# Approximate values from a learned model for possibly hypothetical materials

ML-DFT (r2SCAN) run on Au2GeMg (#123) finished: K/G = 5.58
ML-DFT (r2SCAN) run on a-Fe70Ga25B5 (remark: a learned potential made the glass) finished: mean bond length ⟨d⟩ = 2.580 Å
ML-DFT (r2SCAN) run on BaLaGaO4 (#19), at 300 K finished: median v_g of heat-carrying phonons = 2.47 km/s
ML-DFT (r2SCAN) run on TiPtGe (#216), (210)-oriented surface finished: estimated forbidden gap width at the crystal surface = 0.11 eV